{"compound": "Fe5Ru6Ge", "space_group": "P2/m", "method": "ML-r2SCAN", "electrical resistivity times electron MFP [×10⁻¹⁶ Ω m²]": 20.1}
{"compound": "tetragonal Au12Mo3Te", "space_group": "#123", "method": "ML-r2SCAN", "electrical resistivity times electron MFP [×10⁻¹⁶ Ω m²]": 19.5}
{"compound": "orthorhombic La3Ru4Sc3Zn8", "space_group": "#47", "method": "ML-r2SCAN", "electrical resistivity times electron MFP [×10⁻¹⁶ Ω m²]": 22.2}
{"compound": "HfNbSe4", "space_group": "P3m1", "method": "ML-r2SCAN", "electrical resistivity times electron MFP [×10⁻¹⁶ Ω m²]": 41.4}
{"compound": "tetragonal CoNiRh6", "space_group": "#123", "method": "ML-r2SCAN", "electrical resistivity times electron MFP [×10⁻¹⁶ Ω m²]": 6.5}
{"compound": "tetragonal BaCoGe2Ni", "space_group": "#119", "method": "ML-r2SCAN", "electrical resistivity times electron MFP [×10⁻¹⁶ Ω m²]": 25.7}
{"compound": "tetragonal Cu2RhZn3", "space_group": "#123", "method": "ML-r2SCAN", "electrical resistivity times electron MFP [×10⁻¹⁶ Ω m²]": 11.8}
{"compound": "La2YCo9", "space_group": "R-3m", "method": "ML-r2SCAN", "electrical resistivity times electron MFP [×10⁻¹⁶ Ω m²]": 19.9}